ML estimates for possibly hypothetical materials

When amorphous Si67Nb33 oxynitride with 46% N is calculated with ML-r²SCAN+rVV10 (remark: a learned potential made the glass), the Young's modulus is 130 GPa.